Estimates for ideal, clean interfaces

Task: estimate the ML-predicted r2SCAN+rVV10 result for Pd7Se4 (100) [P21212]/ZnSnF6 (01-12) [R-3] (remark: this method failed a lab check: work of separation).
Answer: interfacial work of separation 0.56 J m-2

Task: estimate the ML-predicted r2SCAN+rVV10 result for Zr3Te (100) [I-4]/W (100) [Im-3m].
Answer: interfacial work of separation 4.51 J m-2

Task: estimate the ML-predicted r2SCAN+rVV10 result for MoO2 (100) [P21/c]/Pd4S (110) [P-421c].
Answer: interfacial work of separation 1.75 J m-2

Q: What does ML-predicted r2SCAN+rVV10 give for Pt2B (0001) [P63/mmc]/GaAs (111)A [F-43m] (remark: this method failed a lab check: work of separation)?
A: The interfacial work of separation is 2.11 J m-2.

Q: What does ML-predicted r2SCAN+rVV10 give for Cu3Au (100) [Pm-3m]/SrTiO3 (110) [Pm-3m] (remark: this method failed a lab check: work of separation)?
A: The interfacial work of separation is 1.15 J m-2.

Q: What does ML-predicted r2SCAN+rVV10 give for Mo (110) [Im-3m]/CrSi2 (10-10) [P6222] (remark: this method failed a lab check: work of separation)?
A: The interfacial work of separation is 4.7 J m-2.

Task: estimate the ML-predicted r2SCAN+rVV10 result for Ag2O3 (010) [Fdd2]/Cu2ZnSnS4 (001) [I-4].
Answer: interfacial work of separation 2.1 J m-2

Q: What does ML-predicted r2SCAN+rVV10 give for YPd3 (110) [Pm-3m]/ZrN (100) [Fm-3m]?
A: The interfacial work of separation is 2.6 J m-2.

Task: estimate the ML-predicted r2SCAN+rVV10 result for WSi2 (001) [I4/mmm]/Hf2S (10-10) [P63/mmc].
Answer: interfacial work of separation 2.56 J m-2

Task: estimate the ML-predicted r2SCAN+rVV10 result for TiB (001) [Pnma]/CoSi (100) [P213].
Answer: interfacial work of separation 3.93 J m-2

Q: What does ML-predicted r2SCAN+rVV10 give for Pt (100) [Fm-3m]/YNi2 (100) [Fd-3m]?
A: The interfacial work of separation is 4.53 J m-2.

Q: What does ML-predicted r2SCAN+rVV10 give for Ta5B6 (010) [Cmmm]/CaCd2Sb2 (10-11) [P-3m1] (remark: this method failed a lab check: work of separation)?
A: The interfacial work of separation is 1.43 J m-2.

Task: estimate the ML-predicted r2SCAN+rVV10 result for Tm (0001) [P63/mmc]/Sr3As4 (010) [Fdd2] (remark: this method failed a lab check: work of separation).
Answer: interfacial work of separation 1.94 J m-2

Q: What does ML-predicted r2SCAN+rVV10 give for TbN (100) [Fm-3m]/RbTmO2 (0001) [R-3m]?
A: The interfacial work of separation is 0.18 J m-2.

Task: estimate the ML-predicted r2SCAN+rVV10 result for Pd2B (010) [Pnnm]/Cu (110) [Fm-3m].
Answer: interfacial work of separation 2.71 J m-2

Task: estimate the ML-predicted r2SCAN+rVV10 result for Ta2C (0001) [P-3m1]/PdSi (011) [Pnma].
Answer: interfacial work of separation 3.89 J m-2

Q: What does ML-predicted r2SCAN+rVV10 give for TiCoSb (110) [F-43m]/BaZnF4 (010) [Cmc21]?
A: The interfacial work of separation is 0.78 J m-2.

Q: What does ML-predicted r2SCAN+rVV10 give for Sr (0001) [P63/mmc]/PtSe2 (0001) [P-3m1]?
A: The interfacial work of separation is 1.37 J m-2.

Task: estimate the ML-predicted r2SCAN+rVV10 result for F-43m AlSb(110) on Fm-3m CaF2(110).
Answer: interfacial work of separation 0.52 J m-2

Q: What does ML-predicted r2SCAN+rVV10 give for NiGe (101) [Pnma]/HfTe2 (0001) [P-3m1]?
A: The interfacial work of separation is 0.9 J m-2.

Task: estimate the ML-predicted r2SCAN+rVV10 result for AlInAs2 (001) [P-4m2] [zincblende (100)]/SrWO4 (001) [I41/a].
Answer: interfacial work of separation 0.41 J m-2

Task: estimate the ML-predicted r2SCAN+rVV10 result for MoB (001) [I41/amd]/Cu3Sn (001) [Pmmn].
Answer: interfacial work of separation 2.63 J m-2

Task: estimate the ML-predicted r2SCAN+rVV10 result for SrS (100) [Fm-3m]/YF3 (010) [Pnma].
Answer: interfacial work of separation 0.54 J m-2

Task: estimate the ML-predicted r2SCAN+rVV10 result for P63/mmc Tc(10-11) on Pm-3m Cu3Au(111).
Answer: interfacial work of separation 3.97 J m-2